Machine-learning estimates, not calculations

estimated hybrid DFT (HSE06) gives vacancy-assisted diffusion of substitutional Ta on Ti sites in rutile TiO2 (No. 136) (3- charge state) a migration barrier of 2.46 eV. surrogate DFT (r2SCAN) predicts that migration of the W interstitial in cuprite Cu2O (No. 224) (1+ charge state) has a migration barrier of 0.85 eV. surrogate hybrid DFT (HSE06) predicts that Br migration by the interstitial mechanism in ZnS (F-43m) (zinc-blende, charge +1) has a migration barrier of 0.73 eV. ML-DFT (r2SCAN) predicts that Zn migration by the interstitial mechanism in SiC (P63mc) (4H, charge +1) has a migration barrier of 1.17 eV. ML-estimated DFT (r2SCAN) predicts that vacancy-assisted diffusion of substitutional Br on Si sites in fluorite-type NiSi2 (No. 225) has a migration barrier of 1.56 eV. surrogate DFT (r2SCAN) gives vacancy-assisted diffusion of substitutional O on Ti sites in C54 TiSi2 (No. 70) a migration barrier of 3.99 eV. ML-DFT (r2SCAN) gives Mo migration by the interstitial mechanism in WSe2 (P63/mmc) (bulk 2H, charge 0) a migration barrier of 1.39 eV. ML-estimated DFT (r2SCAN) predicts that vacancy-assisted diffusion of substitutional P on Ni sites in Ni has a migration barrier of 1.18 eV. ML-DFT (r2SCAN) predicts that Au migration by the vacancy mechanism in CoSi2 (Fm-3m) (fluorite-type, on Si's site, paired with a vacancy of Si) has a migration barrier of 1.86 eV. ML-estimated hybrid DFT (HSE06) gives migration of the Ca interstitial in AlAs (2+ charge state) a migration barrier of 1.54 eV. estimated hybrid DFT (HSE06) gives migration of the C interstitial in GaAs (2- charge state) a migration barrier of 1.28 eV. ML-hybrid DFT (HSE06) gives migration of the As interstitial in polar orthorhombic HfO2 (No. 29) (3+ charge state) a migration barrier of 2.18 eV. ML-DFT (r2SCAN) gives vacancy-assisted diffusion of substitutional Se on O sites in MgO (2+ charge state) a migration barrier of 2.72 eV. estimated hybrid DFT (HSE06) gives Cl migration by the interstitial mechanism in Y2O3 (Ia-3) (bixbyite, charge +1) a migration barrier of 1.73 eV. estimated hybrid DFT (HSE06) gives migration of the Br interstitial in orthorhombic YF3 (No. 62) (1- charge state) a migration barrier of 0.75 eV. surrogate DFT (r2SCAN) predicts that vacancy-assisted diffusion of substitutional I on O sites in tetragonal ZrO2 (No. 137) (1- charge state) has a migration barrier of 3.23 eV. ML-DFT (r2SCAN) gives migration of the Ta interstitial in fluorite-type CaF2 (No. 225) (2+ charge state) a migration barrier of 2.23 eV. ML-hybrid DFT (HSE06) predicts that migration of the Pt interstitial in wurtzite BeO (No. 186) (2+ charge state) has a migration barrier of 1.77 eV. ML-estimated DFT (r2SCAN) gives Co migration by the interstitial mechanism in La2O3 (P-3m1) (hexagonal, charge +2) a migration barrier of 1.04 eV. ML-estimated DFT (r2SCAN) predicts that migration of the B interstitial in ZnTe (3+ charge state) has a migration barrier of 0.91 eV. ML-hybrid DFT (HSE06) gives migration of the Hf interstitial in GaSb (1+ charge state) a migration barrier of 1.69 eV. surrogate DFT (r2SCAN) predicts that migration of the I interstitial in GaN (1- charge state) has a migration barrier of 1.29 eV. surrogate DFT (r2SCAN) gives vacancy-assisted diffusion of substitutional K on W sites in W a migration barrier of 2.17 eV. estimated DFT (r2SCAN) gives migration of the Be interstitial in InP (neutral charge state) a migration barrier of 1 eV.